Approximate values from a learned model for real and hypothetical materials (not first-principles results)

[ML-r2SCAN+rVV10] BaGe₁₆H₂₄N₂O₁₀S₂ (space group P-1): hole eff. mass = 6 m_0
[ML-HSE06] As₂Mg₂Sr (space group P-3m1), O(As) center (remark: further charges may be stable): donor level (+1/0) above Ev = 1.6 eV
[ML-r2SCAN+rVV10] C₂GaN₅Zr (space group Cc): predicted energy gap = 2.3 eV
[ML-r2SCAN+rVV10] AlCsSe₂ (space group I-42d): modulus of rigidity = 13 GPa
[ML-r2SCAN] WRh6Ti2 (space group C2/m): plasma energy ħω_p = 3.4 eV
[ML-r2SCAN and r2SCAN+rVV10] Ag₂As₂BaCa (space group P-3m1): high-frequency dielectric constant = 14
[ML-r2SCAN] Ca4HoZn15 (space group R-3m): modulus of rigidity = 36 GPa
[ML-r2SCAN] Co₄MnRh₄ (space group P-42m): modulus of rigidity = 85 GPa
[ML-r2SCAN+rVV10] Pb (111)/Li₂SiO₃ (100) stack (remark: this method failed a lab check): interfacial cleavage energy = 0.3 J/m^2
[ML-r2SCAN with hybrid band edges] Si covered by a-Y₀.₇Al₀.₃O₁.₀₉N₀.₂₇ (remark: a learned potential made the glass; this method failed a lab check): ΔEc (barrier for electrons) = 1.5 eV
[ML-r2SCAN] AgMo₄O₁₄Y (space group I4), single Ag ↔ Y site swap, charge: 0: close anti-site pair energy = 0.9 eV
[ML-r2SCAN] Sr2MgCrN4 (space group Pmmn), (010) surface: surface energy per unit area = 0.9 J/m^2